Approximate values from a learned model (not simulated directly):

At the ML-DFT-r2SCAN level, the (131) surface of Y5Pb4 (Cmce) shows a γ_surf of 1.00 J/m^2.
According to ML-DFT-r2SCAN, the ScHfW3C5(010) surface (Pmn21) has a γ_surf of 2.54 J/m^2.
At the ML-DFT-r2SCAN level, the Ba2Zn2Sb2O(10-10) surface (P63/mmc) shows a γ_surf of 0.58 J/m^2.
At the ML-DFT-r2SCAN level, the Mn6RuRh(101) surface (P4/mmm) shows a γ_surf of 2.13 J/m^2.
According to ML-DFT-r2SCAN, the ordered Cd0.8Zn0.2Se(11-20) surface (R3m) has a γ_surf of 0.35 J/m^2.
According to ML-DFT-r2SCAN, the Zr2ZnCrIr10(113) surface (P4/mmm) has a γ_surf of 2.55 J/m^2.
According to ML-r2SCAN+rVV10, the C14H13Cl2NO3(111) surface (P-1) has a γ_surf of 0.12 J/m^2.
At the ML-DFT-r2SCAN level, the NbCr2Ga(001) surface (C2/m) shows a γ_surf of 1.93 J/m^2.
At the ML-DFT-r2SCAN level, the YTaGe(001) surface (I4/mmm) shows a γ_surf of 0.85 J/m^2.
According to ML-r2SCAN+rVV10, the (0001) surface of BaCdSeS (R3m) has a γ_surf of 0.55 J/m^2.
At the ML-DFT-r2SCAN level, a (010)-oriented surface of CaSc7V7O28(SeO4) (Fmm2) shows a γ_surf of 0.64 J/m^2.
According to ML-DFT-r2SCAN, the Ca3Mg2Al3(110) surface (Cmcm) has a γ_surf of 0.76 J/m^2.
At the ML-r2SCAN+rVV10 level, the ordered K2Hg0.75Cd0.25Te(111) surface (Pm-3m) shows a γ_surf of 0.33 J/m^2.
At the ML-DFT-r2SCAN level, the ordered Mg0.25Cd0.75(10-10) surface (P63/mmc) shows a γ_surf of 0.56 J/m^2.
According to ML-DFT-r2SCAN, the (121) surface of WMg5Al2 (Immm) has a γ_surf of 0.97 J/m^2.
According to ML-r2SCAN+rVV10, the Ca2Hf(101) surface (Pnma) has a γ_surf of 0.75 J/m^2.
According to ML-DFT-r2SCAN, the Sc2BiTe(10-12) surface (P63/mmc) has a γ_surf of 0.80 J/m^2.
According to ML-DFT-r2SCAN, the ordered CuI0.5Br0.5(11-2) surface (C2/m) has a γ_surf of 0.08 J/m^2.
According to ML-DFT-r2SCAN, the ordered Mg0.5Cd0.5Te(20-1) surface (C2/m) has a γ_surf of 0.20 J/m^2.
At the ML-r2SCAN+rVV10 level, the ZrMo4O12(013) surface (P21/c) shows a γ_surf of 1.01 J/m^2.
At the ML-r2SCAN+rVV10 level, the ordered BeHg3Se0.5S3.5(201) surface (C222) shows a γ_surf of 0.42 J/m^2.
According to ML-DFT-r2SCAN, the (331) surface of Na2O (Fm-3m) has a γ_surf of 0.56 J/m^2.
At the ML-DFT-r2SCAN level, the Sc3Ti4Ag4(100) surface (Immm) shows a γ_surf of 1.51 J/m^2.
At the ML-r2SCAN+rVV10 level, the Ag2GeMo3SeS8(013) surface (P-1) shows a γ_surf of 0.81 J/m^2.
At the ML-DFT-r2SCAN level, the (0001) surface of Sc3U8 (R-3m) shows a γ_surf of 1.73 J/m^2.
According to ML-r2SCAN+rVV10, the SrAu3Si2(011) surface (Cmcm) has a γ_surf of 0.97 J/m^2.
According to ML-DFT-r2SCAN, the (001) surface of HfPd2Sb3 (C2/m) has a γ_surf of 0.60 J/m^2.
According to ML-r2SCAN+rVV10, the CaCu4S3(010) surface (Cmcm) has a γ_surf of 0.61 J/m^2.
At the ML-DFT-r2SCAN level, the Ga2SiSe(210) surface (Pna21) shows a γ_surf of 0.68 J/m^2.
According to ML-DFT-r2SCAN, the Nb4P3N(01-18) surface (R3m) has a γ_surf of 1.98 J/m^2.
At the ML-DFT-r2SCAN level, the ZnGaB2SiN5(101) surface (P21) shows a γ_surf of 1.57 J/m^2.
According to ML-DFT-r2SCAN, the Ba2Ru2O7(100) surface (Ima2) has a γ_surf of 0.82 J/m^2.